According to ML-r2SCAN+rVV10, orthorhombic Pb2Cs4OCl10 (#61) has a m_h* of 6.9 m₀.
According to ML-r2SCAN, orthorhombic GaNa3GeO5 (#33) has a m_h* of 11.4 m₀.